Surrogate-model predictions for materials that may not exist

crystal & symmetry & theory & ΔE to next CB (same spin) [eV] \\
\hline
monoclinic TaNiLaHgO₆ & Cm & ML-r2SCAN+U & 0.44 \\